These calculated values have been blurred a little, so none is exact.

The interfacial segregation energy relative to bulk In0.5Ga0.5P obtained with approximate HSE06 for Mg in place of Al, Ga or In at the interface of In0.5Al0.5P on In0.5Ga0.5P(001) (1.55×10¹⁴ per cm²) is about 0.1 eV.
Estimated impurity energy at the interface relative to the Si interior for an interfacial Te_Ge or Te_Si defect in the Ge/Si(110) heterostructure (1.59 x 10^14 cm^-2) (approximate r²SCAN): -0.1 eV.
In the approximate r²SCAN description of Al- or Ga-site B at the Al0.25Ga0.75N-on-GaN(0001) interface (2.85 x 10^14 cm^-2), the interfacial segregation energy relative to bulk GaN is -0.04 eV.
We report the approximate r²SCAN interfacial segregation energy relative to bulk Si0.5Ge0.5 for an interfacial Bi_Ge or Bi_Si defect in the Si0.5Ge0.5/Si(110) heterostructure (1.19 x 10^14 cm^-2) (remark: the alloy is an ordered stand-in) as about 0.00 eV.
Result for Li as an interstitial at the interface of Si0.5Ge0.5 on Si(111) (1.95×10¹⁴ per cm²) (remark: the alloy is an ordered stand-in), approximate r²SCAN level, impurity energy at the interface relative to the Si interior: 0.0 eV.
The approximate r²SCAN data give the impurity energy at the interface relative to the Ge interior for substitutional Sn on Ge or Si sites at the Si0.5Ge0.5/Ge(001) interface (0.78 x 10^14 cm^-2) (remark: the alloy is an ordered stand-in) as about -0.07 eV.
The approximate r²SCAN data give the impurity energy at the interface relative to the Si interior for an interfacial Te_Ge or Te_Si defect in the Si0.5Ge0.5/Si(111) heterostructure (0.65 x 10^14 cm^-2) (remark: the alloy is an ordered stand-in) as about 0.0 eV.
Estimated impurity energy at the interface relative to the Ge interior for Li_i at the GaAs/Ge(110) heterointerface (1.46 x 10^14 cm^-2) (approximate HSE06): 0.0 eV.
For reference, the approximate HSE06 interfacial segregation energy relative to bulk In0.5Al0.5As for Si in place of Al or In at the interface of In0.5Al0.5As on InP(001) (1.43×10¹⁴ per cm²) is -0.22 eV.
This section concerns Be in place of Ge or Si at the interface of Si0.5Ge0.5 on Si(110) (1.19×10¹⁴ per cm²) (remark: the alloy is an ordered stand-in), whose impurity energy at the interface relative to the Si interior in approximate HSE06 is about -0.68 eV.
According to approximate r²SCAN, the interfacial segregation energy relative to bulk AlN for Sn in place of Al or Ga at the interface of AlN on GaN(0001) (0.71×10¹⁴ per cm²) equals -0.14 eV.
Within approximate HSE06, the impurity energy at the interface relative to the Si interior for Na_i at the Si0.75Ge0.25/Si(001) heterointerface (1.69 x 10^14 cm^-2) (remark: the alloy is an ordered stand-in) comes to about -0.16 eV.
